Output of a DFT surrogate (not first-principles results):

ML-r²SCAN run on Y3O3BrF2 (No. 164) finished: average electron effective mass = 1.20 mₑ
ML-r²SCAN run on Mn3Zn2Cd4Sn3O18 (No. 156) finished: average electron effective mass = 1.12 mₑ
ML-r²SCAN+U run on In2SiO3 (No. 18) finished: average electron effective mass = 0.50 mₑ
ML-r²SCAN+rVV10 run on ordered Zn0.25Cd0.75S (No. 31) finished: average electron effective mass = 0.177 mₑ